A fitted model's guesses for known or invented materials (not first-principles results).

Calculations on the platinum hafnium oxide PtHfO4 (Imma, orthorhombic) with ML-r2SCAN meta-GGA yield a bulk modulus K of 173 GPa.
With ML-r2SCAN meta-GGA, we obtain for Be4O3(SO4) (P1, triclinic) an average LTC at 300 K excluding isotope scattering, from r2SCAN Boltzmann transport calculations of 12 W m⁻¹ K⁻¹.
With ML-r2SCAN meta-GGA, we obtain for the copper scandium aluminum oxide Cu3Sc2AlO6 (C2/m, monoclinic) an estimated band gap of 2.5 eV.
Calculations on a (110) slab of V-Au-Sn compound V6AuSn (Pm-3, cubic) with ML-RPBE yield an energy of hydrogen adsorption with the revised Perdew–Burke–Ernzerhof (RPBE) functional of -0.9 eV.
With ML-r2SCAN+rVV10, we obtain for Cd2AlSbSe2 (P3m1) (remark: without LO-TO splitting) an ω_max(Γ) of 355 cm^-1.
Calculations on ScInBO (P-3m1, trigonal) with ML-r2SCAN meta-GGA yield an intraband plasma frequency of 4.0 eV.
With ML-r2SCAN+rVV10, we obtain for the strontium aluminum silver phosphide Sr2AlAg2P3 (P2_1/c, monoclinic) a bulk modulus K of 66 GPa.
Calculations on Si4Te2CN4 (F-43m, cubic) with ML-r2SCAN, without spin-orbit coupling, over all directions yield an electron effective mass m* of 0.5 mₑ.
With ML-r2SCAN meta-GGA, we obtain for the α-Ga2O3(0001)/LaTe interface an interface energy per unit area of -2.5 J/m^2.
Calculations on the radium strontium antimonide Ra5Sr2Sb (I4/mcm, tetragonal) with ML-HSE06 hybrid DFT yield an estimated band gap of 0.0 eV.
With ML-r2SCAN meta-GGA, we obtain for the ZnO(000-1)/Zr3Si2 interface an interface energy per unit area of -3.3 J/m^2.
Calculations on amorphous ZnMgGeOx (Zn:Mg:Ge = 69:17:14) with ML-r2SCAN+rVV10 (remark: a learned potential made the glass) yield an elastic modulus of 92 GPa.